Surrogate-model predictions

We ran ML-HSE06 on the nearest-neighbour pair of S at a site normally held by O and a single Ba atom replacing Si in α-quartz SiO2 and found that its binding energy (positive if they attract) (Ba_Si(0) + S_O(0) → Ba_Si–S_O(0)) is 3.59 eV.

We ran ML-estimated HSE06 on the N_P-Ta_In complex in zinc-blende InP and found that its binding energy of the 0 complex is 0.34 eV.

When substitutional Sc on the Hf sublattice beside a Cd atom occupying a Hf site in monoclinic HfO2 (P21/c) is calculated with ML-HSE06, the binding energy (positive if they attract) (Cd_Hf(+1) + Sc_Hf(+1) → Cd_Hf–Sc_Hf(+2)) is 0.49 eV.

We ran ML-HSE06 on a complex of the In_Ge substitutional defect and Mg at a site normally held by Ge at nearest-neighbour separation in α-quartz GeO2 (P3121) and found that its binding energy, neutral complex from neutral partners is 1.61 eV.

We ran ML-HSE06 on Ti on the In sublattice as a nearest neighbour of a single Mo atom replacing In in bixbyite In2O3 (Ia-3) and found that its reaction energy gain for Mo_In(+2) + Ti_In(+1) → Mo_In–Ti_In(+3) is -0.54 eV.

We ran ML-estimated HSE06 on the Cl_i defect in the first coordination shell of P occupying one Al site in wurtzite AlN and found that its fixed-charge binding energy (q = +3) is -0.95 eV.

We ran estimated HSE06 on the Cu_Ga-S_N complex in wurtzite GaN (P63mc) and found that its neutral-state association energy is 3.58 eV.

When one In atom in place of a host Zn atom adjacent to Mg on the Zn sublattice in wurtzite ZnO is calculated with ML-predicted HSE06, the binding energy (positive if they attract) (Fermi level at the valence band's top) is -0.01 eV.

When Be on Al's site next to Cl on O's site in alpha-Al2O3 is calculated with ML-estimated HSE06, the defect-pair binding energy for Be_Al(+1) + Cl_O(+1) → Be_Al–Cl_O(+2) is 1.16 eV.

We ran surrogate hybrid DFT (HSE06) on a vacancy of In next to interstitial vanadium (V, which isn't a vacancy) in InGaZnO4 (P2/m) (an ordered alloy) and found that its Eb (energy cost of separating the pair) for V_In²⁻ + vanadium_i³⁺ → (V_In–vanadium_i)¹⁺ is 5.23 eV.

When the C_As-K_i pair in CuAu-type InGaAs2 (an ordered alloy) is calculated with surrogate HSE06, the charge-neutral pair binding energy is 0.99 eV.

When a nearest-neighbor pair of Nb in place of one Ga atom and Ga substituting for As in zinc-blende GaAs is calculated with surrogate HSE06, the binding energy (positive if they attract) (Ga_As(-1) + Nb_Ga(+1) → Ga_As–Nb_Ga(0)) is 1.58 eV.